Values estimated by a neural network for real and hypothetical materials:

Calculations on a TaNi2 (110)/Cu3Al (100) stack with ML-r2SCAN+rVV10 yield a Φ(film) − Φ(substrate) of -0.08 eV.

With ML-r2SCAN+rVV10, we obtain for a Sn (110)/ScAs (100) stack a Φ(film) − Φ(substrate) of 0.20 eV.

Calculations on Immm Nb3B4(001) on I4/mmm TiAl3(101) with ML-r2SCAN+rVV10 yield a Φ(film) − Φ(substrate) of -0.36 eV.

Calculations on a TiIr3 (111)/TaSi2 (0001) stack, coincidence cell 3 with ML-r2SCAN+rVV10 yield a Φ(film) − Φ(substrate) of 0.84 eV.

Calculations on Fd-3m LuIr2(110) on Fm-3m Cu(110), fit 3 with ML-r2SCAN+rVV10 yield a Φ(film) − Φ(substrate) of 0.19 eV.

Calculations on a NiSb (10-10)/Cu (111) stack with ML-r2SCAN+rVV10 yield a Φ(film) − Φ(substrate) of -0.20 eV.

With ML-r2SCAN+rVV10, we obtain for a Pt (110)/Ni3C (11-23) stack a Φ(film) − Φ(substrate) of 0.56 eV.

With ML-r2SCAN+rVV10, we obtain for a Ti6O (0001)/Zn (0001) stack a Φ(film) − Φ(substrate) of 0.40 eV.